NaCl(100) (Fm-3m) with a PtP2(100) (Pa-3) overlayer by ML-r²SCAN+rVV10 (remark: this method failed a lab check) => work of separation (WoS) 0.3 J/m2
Co4Al6Mg15Y3La2 (space group C2/m, No. 12), (11-2) surface by ML-RPBE => E_ads(H) from RPBE -0.7 eV
HgAg2SiBrO3 (space group P1, No. 1) by ML-r²SCANh => low-frequency dielectric constant 10
non-crystalline Hf23.8Ba17.2O47.2N11.8 by ML-r²SCAN+rVV10 (remark: a learned potential made the glass) => ΔE_form -3.1 eV per atom
non-crystalline aluminum hafnium silicon oxide (Al0.75Hf0.15Si0.1O1.625) by ML-r²SCAN+rVV10 (remark: a learned potential made the glass) => tensile modulus 148 GPa
Al-terminated γ-LiAlO2-type LiAlO2(101)/Be(0001) interface by ML-r²SCAN+rVV10 with HSE06 band edges => Φ_Bn 2.9 eV
Cd5KAs3P2 (space group P2_12_12_1, No. 19), temperature: 300 by ML-r²SCAN+rVV10 => average lattice thermal conductivity κ_L at room temperature without isotope scattering (Boltzmann transport equation, r2SCAN) 1.1 W/(m·K)
Sr3B2O6 (space group R-3c, No. 167), Sr_{i} center, in the growth that favours it most by ML-r²SCAN with HSE06 band edges (remark: further charges may be stable) => formation energy (E_F = E_g/2) 2.4 eV